Surrogate-model predictions

4H-SiC, Ga-C pair (Ga_C–Cᵢ)
functional: ML-HSE06
complex binding energy (Ga_C′ + Cᵢ× → (Ga_C–Cᵢ)′, positive = bound): 0.82 eV

wurtzite GaN (P6₃mc), Na-Sc pair (Na_Ga–Sc_Ga)
functional: surrogate HSE06
complex binding energy (neutral pair from neutral constituents, positive = bound): 0.09 eV

m-ZrO₂, Y-N pair (Y_Zr–Nᵢ)
functional: ML-predicted HSE06
complex binding energy (Y_Zr′ + Nᵢ•• → (Y_Zr–Nᵢ)•, positive = bound): 0.67 eV

diamond-cubic Ge (Fd-3m), interstitial Cr next to interstitial H
functional: estimated HSE06
complex binding energy (neutral pair from neutral constituents, positive = bound): 1.92 eV

2H-WSe₂, Re-Ni pair (Re_W–Niᵢ)
functional: ML-HSE06
complex binding energy (neutral pair from neutral constituents, positive = bound): 0.17 eV

alpha-Al2O3 (R-3c), C on O's site next to a vacancy of Al
functional: surrogate HSE06
complex binding energy (C_O••• + V_Al′′ → (C_O–V_Al)•, positive = bound): 6.03 eV

zinc-blende ZnS (F-43m), P on Zn's site next to W on Zn's site
functional: ML-HSE06
complex binding energy (Fermi energy at the conduction band edge, positive = bound): 0.14 eV

monoclinic HfO₂ (P2₁/c), Ti-Mn pair (Ti_Hf–Mnᵢ)
functional: ML-estimated HSE06
complex binding energy (Ti_Hf× + Mnᵢ•••• → (Ti_Hf–Mnᵢ)••••, positive = bound): 0.58 eV

β-Ga₂O₃, complex of an O interstitial and an interstitial vanadium atom
functional: estimated HSE06
complex binding energy (neutral pair from neutral constituents, positive = bound): 3.15 eV

zinc-blende SiGe, Be-Be pair (Beᵢ–Beᵢ), ordered alloy
functional: estimated HSE06
complex binding energy (neutral pair from neutral constituents, positive = bound): 0.81 eV

zinc-blende GaAs (F-43m), complex of substitutional Ta on the Ga site and an interstitial vanadium atom
functional: estimated HSE06
complex binding energy (Ta_Ga× + vanadiumᵢ× → (Ta_Ga–vanadiumᵢ)×, positive = bound): 0.66 eV

wurtzite AlN, Be-Sr pair (Be_Al–Sr_Al)
functional: ML-estimated HSE06
complex binding energy (Be_Al× + Sr_Al× → (Be_Al–Sr_Al)×, positive = bound): 1.14 eV

hexagonal La2O3 (P-3m1), Lu on La's site next to Zn on La's site
functional: ML-HSE06
complex binding energy (neutral pair from neutral constituents, positive = bound): 0.17 eV

anatase (TiO₂), Fe-Si pair (Fe_Ti–Si_O)
functional: surrogate HSE06
complex binding energy (Fe_Ti′ + Si_O′ → (Fe_Ti–Si_O)′′, positive = bound): 0.63 eV

C (Fd-3m), Ge on C's site next to interstitial Li
functional: ML-predicted HSE06
complex binding energy (neutral pair from neutral constituents, positive = bound): 0.67 eV

InGaZnO₄ (P2/m), F-Mg pair (F_O–Mg_Ga), ordered alloy
functional: ML-HSE06
complex binding energy (neutral pair from neutral constituents, positive = bound): 3.27 eV